Estimates, from a fitted model

For each compound: ML-estimated shear modulus [GPa]; ML-estimated average atomic volume [Å^3]
Ni(AsF₆)F: 20.7 12.50
Sb0.01Ge0.0474Sn0.2Zn2Si0.7426: 41.3 17.77
WCo: 110 13.09
Si3Bi2: 24.6 24.6
ZnIr: 87 13.79
Pr₂Au₅Cl₂₁ (P4₁2₁2, tetragonal): 6.0 28.3
CaMg(SiTe₃)₂: 14.4 31.1
BaCrRuP₂: 49.9 19.69
Al₀.₆Sn₀.₄: 27.7 23.3
Tc₂Pd₃S₁₀: 20.1 19.32
Sc₂Sn: 46.3 23.1
LiPbF₃: 30.6 12.40
Ti₂LaC₀.₅N₀.₅: 55 18.21
Mo₅SiC₂ (I4/mcm, tetragonal): 131 12.47
Ti₃Si₀.₆₄Ge₀.₃₆C₂: 136 12.07
SnTiCdO₅: 60 12.47
C₀.₉₉₇₅O₀.₀₀₂₅: 534 5.71
Ta₄C₂.₄₃N₀.₂₅: 161 12.57
DyGa4Bi2BO12: 48.0 12.38
Lu₂Sc₃Nb₂P₃O₂₀: 65 11.70
Sr₀.₀₂Y₀.₉₈CrO₃: 107 10.93
Hg₃Sb₂: 11.1 27.8
SrGd₂Fe₂O₇: 73 12.50
Sr₂CuS₃: 29.8 23.1